Crystal & Method & Remark & Formation energy [eV atom⁻¹] \\
\hline
non-crystalline Mg-Al-Ta-O (cation ratio Mg:Al:Ta = 63:31:6) & ML-DFT-r2SCAN & a learned potential made the glass & -2.9 \\
non-crystalline Si-Al-Y-O (cation ratio Si:Al:Y = 75:19:6) & ML-DFT-r2SCAN & a learned potential made the glass & -3.0 \\
non-crystalline arsenic-tellurium-selenium (8 at.% As, 74 at.% Te and 18 at.% Se) & ML-r2SCAN+D3 & a learned potential made the glass & 0.1 \\
amorphous Al75Si25 oxide & ML-DFT-r2SCAN & a learned potential made the glass & -3.1 \\
amorphous Sb67Al33 oxynitride with 20% N & ML-DFT-r2SCAN & a learned potential made the glass & -1.8 \\
non-crystalline Sc-Si-Mg-O (cation ratio Sc:Si:Mg = 67:24:9) & ML-DFT-r2SCAN & a learned potential made the glass & -3.4 \\
non-crystalline germanium-arsenic-selenium-sulfur (28 at.% Ge, 29 at.% As, 10 at.% Se and 33 at.% S) & ML-r2SCAN+D3 & a learned potential made the glass & -0.1 \\
non-crystalline Ta-La-Al-O (cation ratio Ta:La:Al = 43:31:26) & ML-DFT-r2SCAN & a learned potential made the glass & -3.3 \\
amorphous Ge39As12Sb13Te36 & ML-r2SCAN+D3 & a learned potential made the glass & 0.1 \\
amorphous Si66Y15Al14Ta5 oxide & ML-DFT-r2SCAN & a learned potential made the glass & -3.1 \\
non-crystalline Al/Ta/Ti-doped SiO$_2$ (6 cation % Al, 6 cation % Ta and 1 cation % Ti) & ML-DFT-r2SCAN & a learned potential made the glass & -2.9 \\
amorphous Si58Mg42 oxynitride with 35% N & ML-DFT-r2SCAN & a learned potential made the glass & -2.2 \\
amorphous Ge23Si9Ga47Te21 & ML-r2SCAN+D3 & a learned potential made the glass & -0.2 \\
amorphous Sr55Si38Y7 oxide & ML-DFT-r2SCAN & a learned potential made the glass & -3.2 \\
non-crystalline silicon tantalum oxynitride (Ta/(Si+Ta) = 0.44, N/(N+O) = 0.12) & ML-DFT-r2SCAN & a learned potential made the glass & -2.7 \\
non-crystalline gallium-germanium-selenium-sulfur (17 at.% Ga, 23 at.% Ge, 38 at.% Se and 22 at.% S) & ML-r2SCAN+D3 & a learned potential made the glass & -0.4 \\